Estimated by a model fitted to DFT

compound, functional, remark, work of separation [J/m²]
film of lead(001) on zirconium disilicide (001) (C49 type), surrogate r2SCAN+rVV10, "this method has passed no lab check, and failed one on pairs that react", 1.17
cubic NbRh3(111) deposited on cubic lithium oxide (111), surrogate r2SCAN+rVV10, this method failed a lab check: work of separation, 1.21
monoclinic SrGa4O7(100) deposited on cubic nickel oxide (100), surrogate r2SCAN+rVV10, -, 2.12
cubic TbHg(100) deposited on cubic lanthanum tristannide (110), surrogate r2SCAN+rVV10, -, 2.21
Pm-3m Cu3Au(100) on Pm-3m UO3(100), surrogate r2SCAN+rVV10, this method failed a lab check: work of separation, 1.45
tantalum nitride (11-20) [P-6m2] deposited on cubic ThRh3(111), surrogate r2SCAN+rVV10, -, 4.36
cubic NdCd(100) deposited on cubic LaNi2(111), surrogate r2SCAN+rVV10, -, 2.45
cubic Nb3Au(100) deposited on cubic potassium fluoride (100), surrogate r2SCAN+rVV10, this method failed a lab check: work of separation, 0.94
cubic cobalt disilicide (110) deposited on tetragonal zinc fluoride (100), surrogate r2SCAN+rVV10, this method failed a lab check: work of separation, 1.2
film of AgMg(110) on S-terminated Ti2SC(0001) (211 MAX type), surrogate r2SCAN+rVV10, "this method has passed no lab check, and failed one on pairs that react", 1.83
Fddd TiGe2(010) on I41md NbAs(001), surrogate r2SCAN+rVV10, -, 3.6
hexagonal Ta2AlC(0001) deposited on rhombohedral calcium uranate (01-12), surrogate r2SCAN+rVV10, this method failed a lab check: work of separation, 3.2
P4/mcc NbTe4(100) on I4/mcm Zr2Si(001), surrogate r2SCAN+rVV10, -, 2.93
P3221 SiO2(10-10) on Fddd InOF(101), surrogate r2SCAN+rVV10, -, 2.4
cubic iridium(100) deposited on cubic vanadium(100), surrogate r2SCAN+rVV10, -, 6.4
film of sodium(110) on tantalum nitride (10−10) (tungsten carbide structure), surrogate r2SCAN+rVV10, "this method has passed no lab check, and failed one on pairs that react", 1.36
orthorhombic vanadium monoboride (010) deposited on cubic cobalt chromite (100), surrogate r2SCAN+rVV10, this method failed a lab check: work of separation, 4.02
cubic nickel disilicide (111) deposited on trigonal platinum diselenide (0001), surrogate r2SCAN+rVV10, -, 0.99
film of tantalum(110) on vanadium disilicide (0001) (C40 type), surrogate r2SCAN+rVV10, "this method has passed no lab check, and failed one on pairs that react", 4.97
film of aluminum(111) on Ca-terminated calcium titanate (010) (orthorhombic perovskite type), surrogate r2SCAN+rVV10, this method failed a lab check: a work of adhesion's change between two substrates, 1.12
cubic zirconium carbide (100) deposited on cubic strontium titanate (100), surrogate r2SCAN+rVV10, this method failed a lab check: work of separation, 1.62
film of strontium(111) on yttrium orthoaluminate (001) (orthorhombic perovskite type), surrogate r2SCAN+rVV10, this method failed a lab check: a work of adhesion's change between two substrates, 0.99
hexagonal zinc(0001) deposited on tetragonal TiAlN2(001) [rock salt (100)], surrogate r2SCAN+rVV10, -, 1.58
orthorhombic cobalt sulfarsenide (100) deposited on tetragonal Bi2OS2(001), surrogate r2SCAN+rVV10, -, 1.03
hexagonal lutetium(0001) deposited on orthorhombic copper germanium telluride (101), surrogate r2SCAN+rVV10, -, 2.38
P63/mcm Hf5Al3N(10-10) on Pnma SrGd2O4(001), surrogate r2SCAN+rVV10, this method failed a lab check: work of separation, 1.75
hexagonal magnesium(0001) deposited on hexagonal tungsten diboride (0001), surrogate r2SCAN+rVV10, -, 3.51
P-3m1 Ta2C(01-11) on R-3 CaMgC2O6(21-34), surrogate r2SCAN+rVV10, this method failed a lab check: work of separation, 1.09
P42/mnm TaO2(110) on Pm-3m ScAl3(100), surrogate r2SCAN+rVV10, -, 1.96
Pbcn V2C(010) on P-421m AgYTe2(100), surrogate r2SCAN+rVV10, this method failed a lab check: work of separation, 1.98
P21/m Ir4Si5(100) on Fd-3m Ge(111), surrogate r2SCAN+rVV10, this method failed a lab check: work of separation, 2
film of cerium(001) on Ta-terminated tantalum nitride (10−12) (tungsten carbide structure), surrogate r2SCAN+rVV10, "this method has passed no lab check, and failed one on pairs that react", 3.09